1. orthorhombic Y6IrIn5 in Cmmm, No. 65: ML-r2SCAN reflectivity at 633 nm 54.0 %